Within ML-r²SCAN, YZn11Si (yttrium zinc silicide) (C2/m, no. 12) is found to have a direction-averaged coefficient of linear thermal expansion (CLTE) at 300 K of 19 10⁻⁶/K.

CaAg6B4 (P6/mmm) was studied in ML-r2SCAN, quasi-harmonic to first order, where its r²SCAN orientation-averaged coefficient of linear thermal expansion at 300 K equals 16 10⁻⁶/K.

Within ML-r²SCAN, CdSb2 (P-3m1) is found to have a direction-averaged coefficient of linear thermal expansion (CLTE) at 300 K of 19 10⁻⁶/K.

Sc8Ta3Te4As3P2 (P-4m2) was studied in ML-r2SCAN+rVV10, where its direction-averaged coefficient of linear thermal expansion (CLTE) at 300 K equals 9 10⁻⁶/K.

Within ML-r2SCAN, quasi-harmonic to first order, Mg6GaGe2 (Immm) is found to have a r²SCAN orientation-averaged coefficient of linear thermal expansion at 300 K of 17 10⁻⁶/K.

Within ML-r2SCAN, quasi-harmonic to first order, Ca16Pt7 (P-1) is found to have a r²SCAN orientation-averaged coefficient of linear thermal expansion at 300 K of 14 10⁻⁶/K.

KF (Fm-3m) was studied in ML-r2SCAN, quasi-harmonic to first order, where its r²SCAN orientation-averaged coefficient of linear thermal expansion at 300 K equals 30 10⁻⁶/K.

Within ML-r2SCAN, quasi-harmonic to first order, LaY3P4 (lanthanum yttrium phosphide) (Cmmm, no. 65) is found to have a r²SCAN orientation-averaged coefficient of linear thermal expansion at 300 K of 9 10⁻⁶/K.

BiMn2SbO6 (Pnma) was studied in ML-r²SCAN, where its direction-averaged coefficient of linear thermal expansion (CLTE) at 300 K equals 9 10⁻⁶/K.

Within ML-r2SCAN, quasi-harmonic to first order, CeZn3Cu4Sn2Au8 (P4mm, no. 99) is found to have a r²SCAN orientation-averaged coefficient of linear thermal expansion at 300 K of 18 10⁻⁶/K.

Within ML-r²SCAN, Ca3Tm3SbIr2O14 (P321, no. 150) is found to have a direction-averaged coefficient of linear thermal expansion (CLTE) at 300 K of 8 10⁻⁶/K.

CdV2O6 (Cmce) was studied in ML-r2SCAN, quasi-harmonic to first order, where its r²SCAN orientation-averaged coefficient of linear thermal expansion at 300 K equals 7 10⁻⁶/K.

Y6FeCoC6 (yttrium iron cobalt carbide) (P4mm, no. 99) was studied in ML-r2SCAN, quasi-harmonic to first order, where its r²SCAN orientation-averaged coefficient of linear thermal expansion at 300 K equals 7 10⁻⁶/K.

CaNiO2 (calcium nickel oxide) (R-3m, no. 166) was studied in ML-r2SCAN, quasi-harmonic to first order, where its r²SCAN orientation-averaged coefficient of linear thermal expansion at 300 K equals 11 10⁻⁶/K.

Within ML-r2SCAN, quasi-harmonic to first order, intermetallic La7Bi4 (C2/m, no. 12) is found to have a r²SCAN orientation-averaged coefficient of linear thermal expansion at 300 K of 12 10⁻⁶/K.

Within ML-r2SCAN, quasi-harmonic to first order, intermetallic ScGa3 (Cmcm, no. 63) is found to have a r²SCAN orientation-averaged coefficient of linear thermal expansion at 300 K of 16 10⁻⁶/K.

La2Mg3In2Ag4P2 (P1) was studied in ML-r²SCAN, where its direction-averaged coefficient of linear thermal expansion (CLTE) at 300 K equals 16 10⁻⁶/K.

Within ML-r2SCAN, quasi-harmonic to first order, TiV2N2 (titanium vanadium nitride) (Immm, no. 71) is found to have a r²SCAN orientation-averaged coefficient of linear thermal expansion at 300 K of 6 10⁻⁶/K.

Re7B3 (rhenium boride) (P63mc, no. 186) was studied in ML-r²SCAN, where its direction-averaged coefficient of linear thermal expansion (CLTE) at 300 K equals 5 10⁻⁶/K.

Within ML-r2SCAN, quasi-harmonic to first order, Be27TeS26 (F-43m, no. 216) is found to have a r²SCAN orientation-averaged coefficient of linear thermal expansion at 300 K of 7 10⁻⁶/K.

Na3Y5Sc6CoP (Pmmm, no. 47) was studied in ML-r²SCAN, where its direction-averaged coefficient of linear thermal expansion (CLTE) at 300 K equals 15 10⁻⁶/K.

B3GaSb4 (P-43m, no. 215) was studied in ML-r2SCAN+rVV10, where its direction-averaged coefficient of linear thermal expansion (CLTE) at 300 K equals 5 10⁻⁶/K.

intermetallic Ta4NbCo5 (P4/mmm, no. 123) was studied in ML-r2SCAN, quasi-harmonic to first order, where its r²SCAN orientation-averaged coefficient of linear thermal expansion at 300 K equals 7 10⁻⁶/K.

Ga3AlN4 (gallium aluminum nitride) (I-42m, no. 121) was studied in ML-r²SCAN, where its direction-averaged coefficient of linear thermal expansion (CLTE) at 300 K equals 4 10⁻⁶/K.

BiNi3Si8 (bismuth nickel silicide) (Pm-3m, no. 221) was studied in ML-r²SCAN, where its direction-averaged coefficient of linear thermal expansion (CLTE) at 300 K equals 10 10⁻⁶/K.

Within ML-r2SCAN, quasi-harmonic to first order, intermetallic Ho2Cr2Au3 (C2/m, no. 12) is found to have a r²SCAN orientation-averaged coefficient of linear thermal expansion at 300 K of 13 10⁻⁶/K.

Within ML-r2SCAN, quasi-harmonic to first order, Co3Al2Si2 (cobalt aluminum silicide) (R3m, no. 160) is found to have a r²SCAN orientation-averaged coefficient of linear thermal expansion at 300 K of 9 10⁻⁶/K.

Sn3TiO8 (tin titanium oxide) (P-1, no. 2) was studied in ML-r²SCAN, where its direction-averaged coefficient of linear thermal expansion (CLTE) at 300 K equals 5 10⁻⁶/K.

In2GeSe (I-42d, no. 122) was studied in ML-r2SCAN+rVV10, where its direction-averaged coefficient of linear thermal expansion (CLTE) at 300 K equals 7 10⁻⁶/K.

SrAg2InGe (strontium silver indium germanide) (Imm2, no. 44) was studied in ML-r²SCAN, where its direction-averaged coefficient of linear thermal expansion (CLTE) at 300 K equals 19 10⁻⁶/K.

Within ML-r2SCAN, quasi-harmonic to first order, Ti3Sn4Sb2Te8 (Pmn21, no. 31) is found to have a r²SCAN orientation-averaged coefficient of linear thermal expansion at 300 K of 14 10⁻⁶/K.

Within ML-r2SCAN+rVV10, FeSi4As4 (P1) is found to have a direction-averaged coefficient of linear thermal expansion (CLTE) at 300 K of 6 10⁻⁶/K.